Surrogate-model predictions

According to ML-estimated r²SCAN+rVV10, Pmmn TaNi3(010) on Pnma LaAsTe(101) (remark: this method failed a lab check: work of separation) has an ideal work of separation of 2.3 J m-2.
According to ML-estimated r²SCAN+rVV10, a film of D022 NbGa3(101) on monoclinic TaTe2(20-1) has an ideal work of separation of 1.06 J m-2.